Estimated by a model fitted to DFT

Task: estimate the estimated r2SCAN+rVV10 result for a SrSn (001)/Ga$_{4}$GeO$_{8}$ (001) stack (remark: this method failed a lab check: work of separation).
Answer: work of separation per unit area 1.33 J/m2

Q: What does estimated r2SCAN+rVV10 give for a NdCd (111)/Ti$_{3}$AlC$_{2}$ (0001) stack?
A: The work of separation per unit area is 3.04 J/m2.

Task: estimate the estimated r2SCAN+rVV10 result for a HfB$_{2}$ (11-20)/AlB2-type YSi$_{2}$ (10-10) stack.
Answer: work of separation per unit area 2.86 J/m2

Q: What does estimated r2SCAN+rVV10 give for a LiPd (10-11)/WSi$_{2}$ (101) stack?
A: The work of separation per unit area is 2.85 J/m2.

Task: estimate the estimated r2SCAN+rVV10 result for a TiSe$_{2}$ (0001)/Te$_{4}$O$_{9}$ (0001) stack (remark: this method failed a lab check: work of separation).
Answer: work of separation per unit area 0.3 J/m2

Task: estimate the estimated r2SCAN+rVV10 result for a Ti$_{5}$Al$_{2}$C$_{3}$ (0001)/RbHoS$_{2}$ (0001) stack (remark: this method failed a lab check: work of separation).
Answer: work of separation per unit area 0.34 J/m2

Task: estimate the estimated r2SCAN+rVV10 result for the interface between In (101) and N-terminated antiperovskite-structured Ti$_{3}$AlN (111) (remark: this method has passed no lab check, and failed one on pairs that react).
Answer: interface separation energy 1.52 J/m2

Q: What does estimated r2SCAN+rVV10 give for a TeO$_{3}$ (01-12)/Ag$_{2}$GeO$_{3}$ (010) stack?
A: The work of separation per unit area is 1.53 J/m2.

Q: What does estimated r2SCAN+rVV10 give for a Nb (100)/Ag$_{2}$SO$_{4}$ (011) stack (remark: this method failed a lab check: work of separation)?
A: The work of separation per unit area is 2.65 J/m2.

Q: What does estimated r2SCAN+rVV10 give for a Nb$_{21}$S$_{8}$ (110)/Os (0001) stack?
A: The work of separation per unit area is 5.07 J/m2.

Q: What does estimated r2SCAN+rVV10 give for a LuPd (111)/Sb$_{2}$Te$_{2}$Se (0001) stack (remark: this method failed a lab check: work of separation)?
A: The work of separation per unit area is 2.25 J/m2.

Task: estimate the estimated r2SCAN+rVV10 result for I4/mmm K2MgH4(001) on I-42d MgGeP2(110).
Answer: work of separation per unit area 0.49 J/m2